Predictions of a model fitted to DFT for real and hypothetical materials

Calculations on the (112) face of KCrHfS4 in P2/m, No. 10 with ML-r2SCAN+rVV10 yield an IP of 5.25 eV.
Calculations on the (10-2) face of ZnGaAl2TiN5 in P21, No. 4 with ML-r2SCAN yield an IP of 5.32 eV.
With ML-r2SCAN+U, we obtain for the (010) surface of CaMnTe2O6 in P21/c an IP of 5.63 eV.
With ML-r2SCAN, we obtain for the (010) face of RbNb2PS10 in Pc, No. 7 an IP of 5.11 eV.
With ML-r2SCAN+rVV10, we obtain for the (001) face of AgGa2PTe2 in I-4m2, No. 119 an IP of 4.48 eV.
With ML-PBEsol, we obtain for the (210) surface of La2Se3 in Pbca an IP of 5.15 eV.
Calculations on the (101) face of lithium zirconium nitride in I-42d, No. 122 with ML-r2SCAN yield an IP of 3.40 eV.
Calculations on the (211) surface of NaV18ReO2F44 in P21 with ML-r2SCAN+U+rVV10 yield an IP of 4.95 eV.
Calculations on the (312) face of NaV(SO4)F2 in I-4, No. 82 with ML-r2SCAN+U yield an IP of 6.46 eV.
Calculations on the (02-1) face of Mg3B3N5 in P-1, No. 2 with ML-r2SCAN yield an IP of 4.59 eV.
With ML-r2SCAN, we obtain for the (100) face of SrZnCdP2 in P21/m, No. 11 an IP of 4.14 eV.
With ML-r2SCAN, we obtain for the (01-12) face of Cd3Ga12S17 in P3, No. 143 an IP of 5.84 eV.